Learned estimates of DFT results for materials that may not exist:

## Er2Mg2GeO7 [P-421m, No. 113]
ML-r²SCAN results
mean lattice thermal conductivity with one isotope of each element at 300 K by the Boltzmann equation in r2SCAN: 2.3 W/(m K)

## NaCuMgTe2 [P3m1], interstitial Li
an ML model of the study of a defect (r2SCAN, against HSE06's band edges) results
remark: further charges may be stable
defect's formation energy in mid-gap, under the growth that favours it: 1.3 eV

## LaYS4 [P21, No. 4]
ML-G0W0 with spin-orbit coupling results
estimated band gap: 1.5 eV

## ordered Mg0.5Zn0.5S [P-4m2, No. 115], Sm_Zn
ML-r2SCAN with HSE06 band edges results
remark: further charges may be stable; 4f levels left out
transition level above valence band (+1/0): 3.6 eV

## Ni (001) on top of ZnO (10−10)
ML-r2SCAN+rVV10 with HSE06 band edges results
electron barrier: 0.2 eV

## Sr2Y2Cu5Al [R3m, No. 160], (0001)-oriented surface
ML-r²SCAN results
work function: 2.7 eV

## amorphous Ta46Ti46Zr8 oxide
ML-r2SCAN+rVV10 results
remark: a learned potential made the glass
Young's modulus: 104 GPa

## AgTiSbO5 [C2/c, No. 15], V_O, at the chemical potential limit most favorable to the defect
ML-r2SCAN with HSE06 band edges results
remark: further charges may be stable
formation energy with Fermi level in mid gap: 2.0 eV

## TiCoIrZn [F-43m, No. 216]
ML-r²SCAN results
bulk modulus: 193 GPa

## Cs4MgI6 [Im-3m, No. 229]
ML-r2SCAN+rVV10 results
shear modulus: 6 GPa

## As2Te3 (001) (C2/m)/Rb2CaH4 (001) (I4/mmm) heterointerface
ML-r2SCAN+rVV10 with HSE06 band edges results
valence offset (film less substrate): 1.1 eV

## KAs3O8 [P21/c, No. 14], neutral V_As, at the As-rich extreme
ML-r²SCAN results
formation energy: 8.0 eV

## Pd2Ge (10-10) (P-62m)/MgIn2S4 (100) (Fd-3m) interface
ML-r2SCAN+rVV10 with HSE06 band edges results
remark: this method failed a lab check
electron barrier: 0.5 eV

## MnInMoF6 [P-31c, No. 163]
ML-r2SCAN+U+rVV10 results
remark: without LO-TO splitting
highest zone-center phonon frequency: 495 cm-1

## SiGe (110)/NiSi2 interface
ML-r²SCAN results
interface energy: 0.9 J/m²

## monolayer HfSe2 on RuAl(110)
ML-r2SCAN+rVV10 with HSE06 band edges results
remark: this method failed a lab check
electron barrier: 0.3 eV

## amorphous Y-doped SiO2 (20 cation % Y)
ML-r2SCAN+rVV10 results
remark: a learned potential made the glass
density: 2.9 g/cm³

## Cu3CrTe3S [R3m, No. 160], (0001)-oriented surface
ML-r²SCAN results
surface energy: 0.3 J/m2

## Y5Nb2Pb2O15 [P-1, No. 2]
ML-r²SCAN results
estimated band gap: 0.8 eV

## Ni3Sb5Te [P2/m, No. 10], (001)-oriented surface
ML-r²SCAN results
adsorption energy of H by r2SCAN: 0.1 eV

## amorphous Al/Zr-doped HfO2 (10 cation % Al and 3 cation % Zr)
ML-r2SCAN+rVV10 results
remark: a learned potential made the glass
Young's modulus: 153 GPa

## TiPd4Zn3 [Im-3m, No. 229], (111)-oriented surface
ML-r²SCAN results
surface energy: 1.5 J/m2

## RaGa2O4 [P63]
ML-r²SCAN results
remark: without LO-TO splitting
highest zone-center phonon frequency: 804 cm-1

## Rb8Eu2Po3I24 [I4/m, No. 87]
ML-r2SCAN+rVV10 results
hole mass: 17 m_e

## HfSe3 (101) (P21/m)/GeTe (11-20) (R3m) heterointerface
ML-r2SCAN+rVV10 with HSE06 band edges results
valence offset (film less substrate): -0.4 eV

## C (carbon) [R-3m, No. 166], dilute N_C
ML-r2SCAN+rVV10 results
heat of solution from its element: 0.8 eV

## V6FeCo [Pm-3, No. 200], (110)-oriented surface
ML-r²SCAN results
work function: 3.9 eV

## amorphous Sc0.7Ta0.3O1.8/GaAs interface
ML-r2SCAN with hybrid band edges results
remark: a learned potential made the glass; this method failed a lab check
electron barrier: 1.8 eV

## InMg [P4/nmm, No. 129]
ML-LDA results
formation energy: -0.1 eV/atom

## Ca2(Se2O5)(SeO3) [P-1], N on O's site
ML-r2SCAN with HSE06 band edges results
remark: further charges may be stable
transition level above valence band (+1/0): 1.7 eV

## Sr(NH3)2(YH4)2 [P-1]
ML-HSE06 results
estimated band gap: 4.1 eV

## Bi2O2Te (bismuth oxytelluride) [I4/mmm, No. 139], Ge_O
an ML model of the study of a defect (r2SCAN, against HSE06's band edges) results
remark: further charges may be stable
defect's formation energy in mid-gap, under the growth that favours it: 4.0 eV